| Formula | Space group | System | Method | Remark | Transition level above valence band (0/-1) [eV] |
|---|---|---|---|---|---|
| Ba2ZnCdP3 | P-1, No. 2 | point defect v_{P} | ML-DD-RSH-CAM | further charges may be stable | 0.76 |
| CdCu2Se2 | Pc | Li on Cd's site | ML-r2SCAN with HSE06 band edges | further charges may be stable | 0.02 |